Estimates for ideal, clean interfaces

Task: estimate the ML-predicted r2SCAN+rVV10 result for the La(111)–NaTaO3(010) interface (remark: this method failed a lab check: a work of adhesion's change between two substrates).
Answer: work of separation W_sep 1.15 J/m²

Q: What does ML-predicted r2SCAN+rVV10 give for Pnma PdGe(011) on P-62m Pd2Si(11-21)?
A: The work of separation W_sep is 2.26 J/m².

Q: What does ML-predicted r2SCAN+rVV10 give for BaPd(111) (Cmcm) with a PtCoO2(01-12) (R-3m) overlayer?
A: The work of separation W_sep is 1.95 J/m².

Task: estimate the ML-predicted r2SCAN+rVV10 result for GeSe(100) (Pnma) with a Mo2C(101) (Pbcn) overlayer (remark: this method failed a lab check: work of separation).
Answer: work of separation W_sep 2.12 J/m²

Q: What does ML-predicted r2SCAN+rVV10 give for Rh(110) (Fm-3m) with a ZrRu(110) (Pm-3m) overlayer?
A: The work of separation W_sep is 4.98 J/m².

Q: What does ML-predicted r2SCAN+rVV10 give for Ba2PbO4(112) (I4/mmm) with a KHoS2(10-14) (R-3m) overlayer?
A: The work of separation W_sep is 0.75 J/m².

Task: estimate the ML-predicted r2SCAN+rVV10 result for the Cr(110)–HfSi2(101) interface (remark: this method has passed no lab check, and failed one on pairs that react).
Answer: work of separation W_sep 3.61 J/m²

Q: What does ML-predicted r2SCAN+rVV10 give for ZnSe2(100) (Pa-3) with a ThGe(100) (Fm-3m) overlayer (remark: this method failed a lab check: work of separation)?
A: The work of separation W_sep is 2.32 J/m².

Task: estimate the ML-predicted r2SCAN+rVV10 result for AlTi4N3(0001) (P63/mmc) with an Y2C(0001) (R-3m) overlayer.
Answer: work of separation W_sep 3.01 J/m²

Q: What does ML-predicted r2SCAN+rVV10 give for GaSe(0001) (P63/mmc) with an AuSn4(010) (Ccce) overlayer (remark: this method failed a lab check: work of separation)?
A: The work of separation W_sep is 0.31 J/m².

Task: estimate the ML-predicted r2SCAN+rVV10 result for Cu(111) on GeO2(101) (rutile structure) (remark: this method failed a lab check: a work of adhesion's change between two substrates).
Answer: work of separation W_sep 1.59 J/m²

Task: estimate the ML-predicted r2SCAN+rVV10 result for Ag2ZnSnS4(110) (I-42m) with a BeO(10-10) (P63mc) overlayer.
Answer: work of separation W_sep 0.37 J/m²